Machine-learning estimates, not calculations

tetragonal Mo5Ge3(110)/monoclinic MgWO4(010) / ML-estimated r2SCAN+rVV10 (remark: this method failed a lab check: work of separation) / work of separation: 0.98 J/m²
hexagonal Ti2InN(0001)/rhombohedral MgAl2Se4(0001) / ML-estimated r2SCAN+rVV10 (remark: this method failed a lab check: work of separation) / work of separation: 1.28 J/m²
Cmc21 Sr2Nb2O7(010) on P-4m2 AlInAs2(100) [zincblende (110)] / ML-estimated r2SCAN+rVV10 / work of separation: 1.21 J/m²
I4/mcm Ta5Ge3(101) on Fm-3m Ag(111) / ML-estimated r2SCAN+rVV10 / work of separation: 2.44 J/m²